Estimates for ideal, clean interfaces

Compound, Theory, Remark, Interfacial work of separation [J m-2]
P63/mmc NiAs(10-11) on P6/mmm YSi2(11-20), estimated r²SCAN+rVV10, -, 2.09
Zr(0001) on Co-ended CoSi(111) (FeSi structure), estimated r²SCAN+rVV10, "this method has passed no lab check, and failed one on pairs that react", 4.25
Ba(110) on MgGa2O4(001) (spinel structure), estimated r²SCAN+rVV10, this method failed a lab check: a work of adhesion's change between two substrates, 1.17
Ca(111)/GaPO4(01−12), estimated r²SCAN+rVV10, this method failed a lab check: a work of adhesion's change between two substrates, 2.49
NaCl(100) with a RuB2(110) overlayer, estimated r²SCAN+rVV10, this method failed a lab check: work of separation, 0.48
LaSeF(10-10) with a BaMoO3(100) overlayer, estimated r²SCAN+rVV10, this method failed a lab check: work of separation, 1.02
ZnGeP2(110) with a Sc2S3(001) overlayer, estimated r²SCAN+rVV10, -, 1.2
TiAl(101)/B-terminated ZrB2(0001), estimated r²SCAN+rVV10, "this method has passed no lab check, and failed one on pairs that react", 5.54
CuRhO2(10-14) with a TaRu(101) overlayer, estimated r²SCAN+rVV10, this method failed a lab check: work of separation, 4.33
Sr2NI(10-14) with an α-W(111) overlayer, estimated r²SCAN+rVV10, this method failed a lab check: work of separation, 1.8
Fm-3m DyH2(111) on Pm-3n V3Si(100), estimated r²SCAN+rVV10, -, 2.54
Nb(110) on NiGe(210) (MnP structure), estimated r²SCAN+rVV10, "this method has passed no lab check, and failed one on pairs that react", 3.36
BiPO4(0001) with a Rh2P(111) overlayer, estimated r²SCAN+rVV10, this method failed a lab check: work of separation, 0.94
Ni(001)/CaMoO4(112), estimated r²SCAN+rVV10, this method failed a lab check: a work of adhesion's change between two substrates, 1.18
Pt(111)/Sr-terminated SrZrO3(101), estimated r²SCAN+rVV10, this method failed a lab check: a work of adhesion's change between two substrates, 1.22
cubic LaAlO3(110) with a ZrB12(110) overlayer, estimated r²SCAN+rVV10, this method failed a lab check: work of separation, 2.22
Sm2O2Te(101) with a Pt(100) overlayer, estimated r²SCAN+rVV10, this method failed a lab check: work of separation, 1.84
AlF3(0001) with a hexagonal Co(10-11) overlayer, estimated r²SCAN+rVV10, this method failed a lab check: work of separation, 0.47
Pt2Si(100) with a Nb(110) overlayer, estimated r²SCAN+rVV10, -, 4.18
cubic CdSe(110) with a SrBi2O4(100) overlayer, estimated r²SCAN+rVV10, -, 0.43
LaZn(100) with a La2BiO2(103) overlayer, estimated r²SCAN+rVV10, -, 1.46
Fe3O4(100) with an ErSb(100) overlayer, estimated r²SCAN+rVV10, -, 2.02
HfS2(0001) with a Th(100) overlayer, estimated r²SCAN+rVV10, this method failed a lab check: work of separation, 1.65
Al3Sc(111)/Li2O(111), estimated r²SCAN+rVV10, this method failed a lab check: a work of adhesion's change between two substrates, 0.57
Pb(111) with a Co2Al9(101) overlayer, estimated r²SCAN+rVV10, -, 1.74
TiN(001) on Li-ended LiAlO2(101) (γ-LiAlO2 structure), estimated r²SCAN+rVV10, this method failed a lab check: a work of adhesion's change between two substrates, 0.72
SnO(001) with a TiGa3(001) overlayer, estimated r²SCAN+rVV10, this method failed a lab check: work of separation, 1.5
Cs2SnCl6(100) with a SnTe(100) overlayer, estimated r²SCAN+rVV10, -, 0.17
cubic ZnS(110) with an YbIn(110) overlayer, estimated r²SCAN+rVV10, this method failed a lab check: work of separation, 1.41
InSb(110) with a Nb2AlC(0001) overlayer, estimated r²SCAN+rVV10, this method failed a lab check: work of separation, 2.53
In2O3(100) with a WSi2(001) overlayer, estimated r²SCAN+rVV10, this method failed a lab check: work of separation, 2.04
SrS(100) with a V5Si3(100) overlayer, estimated r²SCAN+rVV10, this method failed a lab check: work of separation, 1.37